Estimates, from a fitted model

For each compound: ML-estimated formation enthalpy [eV/atom]; ML-estimated microhardness [GPa]; ML-estimated θ_D [K]; ML-estimated highest optical phonon frequency [cm⁻¹]; ML-estimated thermal conductivity [W/(cm K)]
Ba3 Cu2 O10 Pd2 S1 is -1.9 5.0 278 957 0.0228
Ni2 Sr1 is -0.09 3.8 250 234 0.191
Co1 Ge1 Pt1 is -0.31 4.7 271 274 0.054
Hf1 Mg1 O6 Sm2 is -3.7 10 448 706 0.0292
O3 S1 Zr1 is -2.6 6.4 407 971 0.0412
Cr3 O12 Sc2 is -2.3 4.4 354 1011 0.0420
NiAs6 is -0.09 4.7 291 289 0.129
Er2 O13 S5 [P1̄, no. 2] is -2.0 3.0 263 1179 0.0194
Ga1 Ge1 is -0.01 3.2 291 255 0.159
In2GeTe5 is -0.31 1.7 163 228 0.0090
Rb6V4S25 is -0.8 1.3 199 560 0.0100
Cl6 Rb4 Zn1 [R3̄c, no. 167] is -2.1 0.50 168 250 0.0067
Cd2 Mn1 is 0.03 1.4 227 184 0.229
Rb2IrI6 is -0.9 0.79 103 183 0.0062
Al1 H1 is -0.03 2.9 530 1417 0.204
Cs1 N1 O2 is -1.0 0.74 155 1345 0.0120
Ge1 Mo1 [P4/nmm, no. 129] is -0.20 6.4 498 296 0.143
Fe₀.₉₉₇₅S₀.₀₅₂₅Te is -0.15 1.9 197 278 0.0289
Ce1 F6 Rb3 [Fm3̄m, no. 225] is -3.5 1.9 223 385 0.0114
BaGeN2 is -0.75 7.6 344 823 0.059
Co1 F6 Ti1 is -3.1 3.3 355 663 0.0225
C2 Ca1 Hg1 O6 is -1.8 2.7 347 1414 0.0252
Al5 Na6 P7 is -0.74 3.7 366 438 0.0411
Rb2PtCl4 is -1.6 0.72 148 326 0.0091